| compound | method | remark | predicted Tauc band gap [eV] |
|---|---|---|---|
| Si0.54Ca0.41Al0.05O1.565 glass | ML-r²SCAN with HSE06's shift | a learned potential made the glass; this method failed a lab check | 6.41 |
| Ta0.45Al0.36Pb0.19O1.855 glass | ML-r²SCAN with HSE06's shift | a learned potential made the glass; this method failed a lab check | 4.50 |
| Te0.73Se0.27 glass | ML-r²SCAN with HSE06's shift | a learned potential made the glass; this method failed a lab check | 0.57 |
| In0.09Si0.21Sb0.02Se0.68 glass | ML-r²SCAN with HSE06's shift | a learned potential made the glass; this method failed a lab check | 1.96 |
| Zr0.45Sc0.42Ge0.13O1.79 glass | ML-r²SCAN with HSE06's shift | a learned potential made the glass; this method failed a lab check | 5.23 |
| SiAlOxNy glass (Si:Al = 92:8, O:N = 26:74) | ML-r²SCAN with HSE06's shift | a learned potential made the glass; this method failed a lab check | 4.85 |
| Bi0.46Ta0.36Si0.09W0.09O2.04 glass | ML-r²SCAN with HSE06's shift | a learned potential made the glass; this method failed a lab check | 3.97 |
| AlSiOxNy glass (Al:Si = 50:50, O:N = 61:39) | ML-r²SCAN with HSE06's shift | a learned potential made the glass; this method failed a lab check | 5.19 |